Within ML-r²SCAN+rVV10 with HSE06 band edges, interstitial H in GeSiSe3 in C2/m (in the growth that favours it most) (remark: further charges may be stable) is found to have a formation energy with Fermi level in mid gap of 1.26 eV. Within ML-r²SCAN with HSE06 band edges, the point defect Li_Mg in MgZn2O3 in No. 44 (in the growth that favours it most) (remark: further charges may be stable) is found to have a formation energy with Fermi level in mid gap of 0.71 eV. Within ML-r²SCAN with HSE06 band edges, the point defect Al_i in AlHfTaO6 in No. 14 (in the growth that favours it most) (remark: further charges may be stable) is found to have a formation energy with Fermi level in mid gap of -1.79 eV. Within ML-r²SCAN with HSE06 band edges, the point defect Vac_Mg in AgMg2GaS4 in No. 121 (in the growth that favours it most) (remark: further charges may be stable) is found to have a formation energy with Fermi level in mid gap of 1.42 eV. Within an ML model of the study of a defect (r²SCAN, against HSE06's band edges), the point defect H_i in BiTaO4 in No. 52 (remark: further charges may be stable) is found to have a defect's formation energy in mid-gap, under the growth that favours it of 0.17 eV. The point defect Cl_O in ScVO4 in No. 141 (in the growth that favours it most) was studied in ML-r²SCAN with HSE06 band edges (remark: further charges may be stable), where its formation energy with Fermi level in mid gap equals 1.39 eV. Within ML-r²SCAN+rVV10 with HSE06 band edges, the point defect F_S in KTbS2 in No. 166 (in the growth that favours it most) (remark: further charges may be stable) is found to have a formation energy with Fermi level in mid gap of -0.30 eV. Within ML-r²SCAN with HSE06 band edges, the point defect S_i in Sr2Dy2S5 in No. 12 (in the growth that favours it most) (remark: further charges may be stable) is found to have a formation energy with Fermi level in mid gap of 1.05 eV. Within an ML model of the study of a defect (r²SCAN+rVV10, against HSE06's band edges), the point defect Sn_In in CdIn2GeP4 in No. 121 (remark: further charges may be stable) is found to have a defect's formation energy in mid-gap, under the growth that favours it of 0.09 eV. Within ML-r²SCAN with HSE06 band edges, the point defect H_i in ZnZrNb2O8 in No. 3 (in the growth that favours it most) (remark: further charges may be stable) is found to have a formation energy with Fermi level in mid gap of -0.23 eV. Within an ML model of the study of a defect (r²SCAN, against HSE06's band edges, with one trapped carrier's self-interaction removed), the point defect Sb_Bi in Bi3SbO7 in No. 63 (remark: further charges may be stable) is found to have a defect's formation energy in mid-gap, under the growth that favours it of 0.49 eV. Within ML-r²SCAN with HSE06 band edges, the point defect Zr_Sr in SrNbCl7 in No. 11 (in the growth that favours it most) (remark: further charges may be stable) is found to have a formation energy with Fermi level in mid gap of 0.10 eV. The point defect Nb_Zr in ferroelectric orthorhombic ZrO2 (in the growth that favours it most) was studied in ML-r²SCAN with HSE06 band edges (remark: further charges may be stable), where its formation energy with Fermi level in mid gap equals 0.10 eV. Within ML-r²SCAN with HSE06 band edges, Li on Zn's site in CdZn2S3 in Cc (in the growth that favours it most) (remark: further charges may be stable) is found to have a formation energy with Fermi level in mid gap of 0.07 eV. Within ML-r²SCAN with HSE06 band edges, the point defect Si_i in CaSi2O5 in No. 2 (in the growth that favours it most) (remark: further charges may be stable) is found to have a formation energy with Fermi level in mid gap of 5.43 eV. Ge on As's site in Be2SnSiAs4 in I-4 was studied in an ML model of the study of a defect (r²SCAN, against HSE06's band edges) (remark: further charges may be stable), where its defect's formation energy in mid-gap, under the growth that favours it equals 0.84 eV.